Estimates from a network trained on simulations for materials that may not exist.

| Compound | Symmetry | Case | Theory | Remark | Result |
|---|---|---|---|---|---|
| Mg₂Cl₂S | Ibam | - | ML-r2SCAN+rVV10 | - | m_h 2.1 m_e |
| Pd₄Se(100) [P4̄2₁c]/Ge₃N₄(101̄0) [P31c] interface | - | - | ML-r2SCAN+rVV10 with HSE06 band edges | this method failed a lab check | φ_Bn 2.3 eV |
| CdTe/MgTe₀.₇₅S₀.₂₅ interface on CdSe₀.₇₅Te₀.₂₅(001) | - | - | ML-HSE06 + spin-orbit coupling | this method failed a lab check | valence band discontinuity ΔE_v (positive if higher in CdTe) 0.9 eV |
| C2/m ZnV2O6(001) on P63mc GaN(10-10) | - | - | ML-r2SCAN+rVV10 with HSE06 band edges | - | valence band discontinuity ΔE_v (positive if higher in ZnV₂O₆) -1.4 eV |
| amorphous GeSbSe (atomic ratio Ge:Sb:Se = 50:45:5) | - | - | ML-r2SCAN+rVV10 | a learned potential made the glass | elastic modulus (E) 47 GPa |
| Gd₇LuMo₁₂O₄₈ | Cm | - | ML-r²SCAN | without LO-TO splitting | maximum zone-center phonon frequency (no LO-TO splitting) 991 cm-1 |
| stack with a mixed oxide of bismuth (50%) and tantalum (50%) between amorphous SiO₂ and amorphous HfO₂ | - | - | ML-r²SCAN | a learned potential made the glass; this method failed a lab check; the HfO2 is largely crystalline | ΔV_T -0.47 V |
| Na₂DyMoO₄(PO₄) | Ibca | (110)-oriented surface | ML-r²SCAN | 4f levels left out | ionisation energy 6.8 eV |
| (110)-oriented MgTa₂S₄ surface | Pnnm | - | ML-r²SCAN | - | surface energy σ 1.2 J/m^2 |
| Y₃Ga₂GePdRu | Imm2 | - | ML-r²SCAN | - | K_0 98 GPa |
| Y₂Zr₃Ti₅Ni₄Mo₃Rh₃ | C2 | - | ML-r²SCAN | - | formation energy per atom -0.4 eV atom⁻¹ |
| monolayer α-In2Se3 (octahedral In down) on AuAl2(111) | - | - | ML-r2SCAN+rVV10 | - | energy per unit area to separate the interface into unrelaxed slabs 1.4 J/m^2 |